Surrogate-model predictions

Task: estimate the ML-estimated HSE06 result for a nearest-neighbor pair of substitutional Mn on the Ga sublattice and substitutional Ge on the Ga sublattice in wurtzite GaN (remark: shallow levels aren't counted).
Answer: position of the +2/+1 level above the VBM 0.41 eV

Q: What does ML-predicted HSE06 give for the Pt_Si-Ni_i pair in 4H-SiC [P63mc]?
A: The reaction energy gain for Pt_Si(-2) + Ni_i(0) → Pt_Si–Ni_i(-2) is 1.03 eV.

Q: What does ML-estimated HSE06 give for Ag on the Hf sublattice and a single Li interstitial on neighbouring sites in monoclinic HfO2 (remark: shallow levels aren't counted)?
A: The transition level above valence band (-1/-2) is 1.69 eV.

Q: What does ML-HSE06 give for the V_Ga-O_i complex in beta-Ga2O3 [C2/m] (remark: shallow levels aren't counted)?
A: The transition level above valence band (-1/-2) is 2.46 eV.

Q: What does estimated HSE06 give for F on O's site next to Fe on Al's site in alpha-Al2O3 [R-3c]?
A: The energy released by the reaction F_O(+1) + Fe_Al(0) → F_O–Fe_Al(+1) is 0.13 eV.

Task: estimate the ML-estimated HSE06 result for zinc substituting for germanium beside a Sc_Ge substitution in tetragonal GeO2 (remark: shallow levels aren't counted).
Answer: thermodynamic charge transition level (+1/0) from the valence band 0.2 eV

Task: estimate the ML-estimated HSE06 result for O at an interstitial site paired with Nb on the Si sublattice at nearest-neighbour distance in alpha-quartz SiO2.
Answer: binding energy with the Fermi level at the conduction band's bottom -0.32 eV

Q: What does ML-predicted HSE06 give for a complex of a Na interstitial and an O interstitial in monoclinic ZrO2?
A: The energy released by the reaction Na_i(+1) + O_i(-2) → Na_i–O_i(-1) is 0.83 eV.